Neural-network predictions for materials that may not exist:

β-Al0.5In0.5GaO3/β-AlIn0.5Ga0.5O3, pseudomorphic on β-Al0.25Ga1.75O3(010)
functional: an ML model of a dielectric-dependent hybrid + spin-orbit coupling
remark: this method failed a lab check
electron barrier from β-Al0.5In0.5GaO3 into β-AlIn0.5Ga0.5O3: 0.15 eV

β-Ga2O3/β-AlIn0.25Ga0.75O3 on β-Al0.5Ga1.5O3(−201)
functional: an ML model of a dielectric-dependent hybrid + spin-orbit coupling
remark: this method failed a lab check
electron barrier from β-Ga2O3 into β-AlIn0.25Ga0.75O3: 0.62 eV

KTaO3/KTa0.25Nb0.75O3 on SrTiO3(001)
functional: an ML model of a dielectric-dependent hybrid + spin-orbit coupling
remark: this method failed a lab check
electron barrier from KTaO3 into KTa0.25Nb0.75O3: -0.61 eV

β-AlGaO3/β-In0.5Ga1.5O3, pseudomorphic on β-Ga2O3(001)
functional: an ML model of a dielectric-dependent hybrid + spin-orbit coupling
remark: this method failed a lab check
electron barrier from β-AlGaO3 into β-In0.5Ga1.5O3: -1.23 eV

KNbO3/La0.5Bi0.5Sc0.5In0.5O3 on BiLuO3(001)
functional: an ML model of a dielectric-dependent hybrid + spin-orbit coupling
remark: this method failed a lab check
electron barrier from KNbO3 into La0.5Bi0.5Sc0.5In0.5O3: 1.63 eV

KNb0.75Sb0.25O3/Ba0.5Pb0.5SnO3 on Y0.5Bi0.5Sc0.75Lu0.25O3(001)
functional: an ML model of a dielectric-dependent hybrid + spin-orbit coupling
remark: this method failed a lab check
electron barrier from KNb0.75Sb0.25O3 into Ba0.5Pb0.5SnO3: 0.21 eV

LaScO3/NaTaO3, pseudomorphic on BaTiO3(001)
functional: an ML model of a dielectric-dependent hybrid + spin-orbit coupling
remark: this method failed a lab check
electron barrier from LaScO3 into NaTaO3: -2.22 eV

PbTiO3/SrGeO3, pseudomorphic on KTaO3(001)
functional: an ML model of a dielectric-dependent hybrid + spin-orbit coupling
remark: this method failed a lab check
electron barrier from PbTiO3 into SrGeO3: -1.36 eV

LaScO3/YLuO3, pseudomorphic on PbHfO3(001)
functional: an ML model of a dielectric-dependent hybrid + spin-orbit coupling
remark: this method failed a lab check
electron barrier from LaScO3 into YLuO3: 0.50 eV

LaScO3/BiSc0.5Lu0.5O3, pseudomorphic on BaHf0.75Sn0.25O3(001)
functional: an ML model of a dielectric-dependent hybrid + spin-orbit coupling
remark: this method failed a lab check
electron barrier from LaScO3 into BiSc0.5Lu0.5O3: -1.71 eV

KNbO3/NaTa0.5Sb0.5O3 on CaHfO3(001)
functional: an ML model of a dielectric-dependent hybrid + spin-orbit coupling
remark: this method failed a lab check
electron barrier from KNbO3 into NaTa0.5Sb0.5O3: 1.39 eV

Ba0.5Sr0.5HfO3/Ba0.5Pb0.5ZrO3, pseudomorphic on SrHf0.25Ti0.75O3(001)
functional: an ML model of a dielectric-dependent hybrid + spin-orbit coupling
remark: this method failed a lab check
electron barrier from Ba0.5Sr0.5HfO3 into Ba0.5Pb0.5ZrO3: -0.93 eV

PbTiO3/La0.5Y0.5Al0.75Ga0.25O3, pseudomorphic on PrScO3(001)
functional: an ML model of a dielectric-dependent hybrid + spin-orbit coupling
remark: this method failed a lab check
electron barrier from PbTiO3 into La0.5Y0.5Al0.75Ga0.25O3: 2.95 eV

β-Al1.5In0.5O3/β-In0.25Ga1.75O3, pseudomorphic on β-Ga2O3(010)
functional: an ML model of a dielectric-dependent hybrid + spin-orbit coupling
remark: this method failed a lab check
electron barrier from β-Al1.5In0.5O3 into β-In0.25Ga1.75O3: -1.05 eV

SrSnO3/KTaO3, pseudomorphic on PbHf0.5Ge0.5O3(001)
functional: an ML model of a dielectric-dependent hybrid + spin-orbit coupling
remark: this method failed a lab check
electron barrier from SrSnO3 into KTaO3: -0.23 eV

BaTiO3/Sr0.5Pb0.5SnO3, pseudomorphic on SrTiO3(001)
functional: an ML model of a dielectric-dependent hybrid + spin-orbit coupling
remark: this method failed a lab check
electron barrier from BaTiO3 into Sr0.5Pb0.5SnO3: 0.51 eV